Rough figures, taken from calculations and perturbed at random.

Q: What is the approximate r²SCAN 3D migration energy E<sub>m</sub> (upper bound) for Pt migration by the vacancy mechanism in NiSi (Pnma, orthorhombic, on Ni's site, paired with a vacancy of Ni)? A: 2.70 eV.
At the approximate r²SCAN level, the 3D migration energy E<sub>m</sub> (upper bound) for migration of the S interstitial in ordered zinc-blende InGaAs<sub>2</sub> (q=0) is about 1.48 eV.
Entry for migration of the P interstitial in β-Ga<sub>2</sub>O<sub>3</sub> (q=+3): approximate r²SCAN upper limit of the migration energy within the (2 0 1) plane = 2.82 eV.
Based on approximate r²SCAN, the upper limit of the migration energy within the (2 0 -1) plane for migration of the vanadium interstitial in θ-Al<sub>2</sub>O<sub>3</sub> (q=+2, unpaired electrons: 3) (remark: r2SCAN's barrier changed by +0.36 eV from the smaller supercell to the larger, so it may not be converged in the cell's size; By the program's test, r2SCAN's top is a crossing of two electronic states, and not a smooth saddle) is estimated at 1.67 eV.
Based on approximate r²SCAN, the 3D migration energy E<sub>m</sub> (upper bound) for migration of the Zn interstitial in tetragonal ZrO<sub>2</sub> (q=0) (remark: The r2SCAN search in the smaller supercell gave a path whose top lies 0.3 eV above this path's highest saddle in that same cell; With this defect the whole of the smaller supercell can distort from the tetragonal structure, and fall in r2SCAN by 1.5 eV; The lowest form's or the saddle's largest moves, in the smaller cell and then in HSE06, add up to over 0.8 Å, so HSE06's value is less sure) is estimated at about 1.97 eV.
Our approximate r²SCAN estimate of the 3D migration energy E<sub>m</sub> (upper bound) for diffusion of the Si<sub>Hf</sub>-Va<sub>Hf</sub> complex in polar orthorhombic HfO<sub>2</sub> (q=-4) is about 4.7 eV.
Next is diffusion of the Si<sub>Ga</sub>-Va<sub>Ga</sub> complex in GaN (q=-2), where approximate r²SCAN puts the 3D migration energy E<sub>m</sub> (upper bound) at 3.80 eV.
Based on approximate r²SCAN, the 3D migration energy E<sub>m</sub> (upper bound) for He migration by the interstitial mechanism in ZnO (P63mc, wurtzite, charge 0) is estimated at about 0.79 eV.
Question: For migration of the Li interstitial in GaN (q=+1), what is the 3D migration energy E<sub>m</sub> (upper bound) in approximate r²SCAN? Answer: about 1.6 eV.
This section concerns diffusion of the Ge<sub>Ni</sub>-Va<sub>Ni</sub> complex in orthorhombic NiSi, whose upper limit of the migration energy within the (0 0 1) plane in approximate r²SCAN is 2.6 eV.
Approximate r²SCAN puts the 3D migration energy E<sub>m</sub> (upper bound) for migration of the K interstitial in rutile TiO<sub>2</sub> (q=+1) at 1.62 eV.
Approximate r²SCAN predicts the upper limit of the migration energy within the (1 0 0) plane for diffusion of the Nb<sub>Zr</sub>-Va<sub>Zr</sub> complex in monoclinic ZrO<sub>2</sub> (q=-3) to be about 2.99 eV.
Using approximate r²SCAN, we find that the 3D migration energy E<sub>m</sub> (upper bound) for diffusion of the Co<sub>Ni</sub>-Va<sub>Ni</sub> complex in orthorhombic NiSi is 2.94 eV.
